Values estimated by a neural network for known or invented materials (not calculations):

ML-r²SCAN predicts that Ga2Fe6Co3Cu3Pt2 (Pmmm) has an optical absorption per unit volume of a small spherical particle in water between 700 and 1350 nm of 4.61 μm²/μm³.
ML-r²SCAN gives AgGa₃V₄Y₂ (#115) an optical absorption per unit volume of a small spherical particle in water between 700 and 1350 nm of 5.08 μm²/μm³.
ML-r²SCAN gives Ni5ZnBi (P4/mmm) an optical absorption per unit volume of a small spherical particle in water between 700 and 1350 nm of 3.33 μm²/μm³.
ML-r²SCAN predicts that NiRu₃Si₇ (#167) has an optical absorption per unit volume of a small spherical particle in water between 700 and 1350 nm of 6.28 μm²/μm³.
ML-r²SCAN gives Mg₈PtRh₇Ru₂W₅ (#12) an optical absorption per unit volume of a small spherical particle in water between 700 and 1350 nm of 3.92 μm²/μm³.
ML-r²SCAN gives Fe₂Si₄Y (#71) an optical absorption per unit volume of a small spherical particle in water between 700 and 1350 nm of 5.44 μm²/μm³.
ML-r²SCAN predicts that Au₆GeZn₈ (#148) has an optical absorption per unit volume of a small spherical particle in water between 700 and 1350 nm of 3.70 μm²/μm³.
ML-r²SCAN gives Mg3MnAg12Ir2Pt6 (Amm2) an optical absorption per unit volume of a small spherical particle in water between 700 and 1350 nm of 4.15 μm²/μm³.